1. orthorhombic intermetallic RuCuGa2 (Cmme): ML-DFT (PBEsol) intrinsic resistivity at 300 K 24.7 uOhm cm
2. CdSbO2Cl (P21/m): ML-r2SCAN meta-GGA εs 14.3
3. tetragonal TiSb2(101) deposited on rhombohedral CdCl2(0001): ML-r2SCAN+rVV10 (remark: this method failed a lab check) work of separation (WoS) 0.24 J m⁻²
4. triclinic Sb2SiS7 (P1): ML-r2SCAN+rVV10 heat of formation -0.34 eV/atom
5. orthorhombic InAlSb2 (indium aluminum antimonide) (Pna21), (011) facet: ML-r2SCAN meta-GGA E_vac − E_VBM 4.93 eV
6. trigonal Ni3TeIrSe7 (P-3m1): ML-r2SCAN+rVV10 estimated E_gap 0.00 eV
7. tetragonal intermetallic ZrTaGa4 (I-4m2): ML-r2SCAN meta-GGA heat of formation -0.40 eV/atom
8. monoclinic Ge15O8N14 (Cc), neutral N vacancy, under nitrogen-rich conditions: ML-r2SCAN meta-GGA formation energy E_f 2.12 eV
9. SrPb(O2)2 (Cmmm): ML-r2SCAN+rVV10 bulk modulus B0 94 GPa
10. Co(10-10)/ML Sb2Te3 junction: ML-r2SCAN+rVV10 Wad (unrelaxed) 2.26 J m⁻²
11. cubic TiIr3(100)/cubic BaSnO3(100) stack: ML-r2SCAN+rVV10 with HSE06 band edges (remark: this method failed a lab check) electron Schottky barrier -0.53 eV
12. tetragonal InBi(001) deposited on fcc Au(100), lattice match 3: ML-r2SCAN+rVV10 (remark: this method failed a lab check) work of separation (WoS) 1.31 J m⁻²